Estimates, from a fitted model

For each compound: ML-estimated elastic modulus [GPa]; ML-estimated hardness H [GPa]; ML-estimated formation enthalpy [eV per atom]
Ca4F6O, 115 2.82 -4.1
PtCoEr (P42/mmc, no. 131), 161 7.0 -0.76
Pd2TiZnAs2, 116 4.41 -0.62
Ti0.55Nb0.45C (Fm-3m, no. 225), 505 32.7 -0.9
Ti0.97W0.03C, 467 30.4 -1.0
YH12Ir4, 93 4.52 -0.12
HfZrTaNbVC5, 455 27.9 -0.8
MoTiHfC3, 457 25.2 -0.76
Ta4Ag3RbO12, 197 7.2 -2.4
Ti0.6V0.4C, 475 33.2 -0.8
Ti0.54Ta0.22V0.24C0.8Si0.2, 372 13.3 -0.8
RuV2O7, 84 6.1 -2.0
P0.05Ta0.95NbCr2O8, 277 13.7 -2.7
GaTi6SiS4, 187 6.0 -1.3
Ti0.65Lu0.11W0.24As0.05C0.95, 411 23.5 -0.72
Ru2CeNP, 219 9.2 -1.0
In4Te3O12, 94 4.44 -1.5
Mn2AlPt0.5Au1.5, 118 3.83 -0.40
ZrTiCrHfMnC5, 361 21.4 -0.62
Fe3Sb, 127 3.85 -0.03
Cd2Li8Ge3, 68 3.24 -0.35
Zr3SiP4S18, 32.6 2.26 -0.9
Ge0.1Si0.9Te2 (I-42d, no. 122), 28.9 2.12 -0.16
CS, 6.7 1.09 0.37